Predictions of a model fitted to DFT for real and hypothetical materials

ML-r²SCAN predicts that V3Zr on amorphous ZrO2 with 7 O/nm² between them (remark: a learned potential made the glass) has an unrelaxed interfacial separation energy per unit area of 3.24 J/m2.